a-SnHfInOx (Sn:Hf:In = 81:9:10)
functional: ML-DFT-r2SCAN
remark: a learned potential made the glass
total dielectric constant (electronic + ionic): 15.2

KMo3Te3 (P63/m)
functional: ML-DFT-PBEsol
formation energy from the elements: -0.50 eV per atom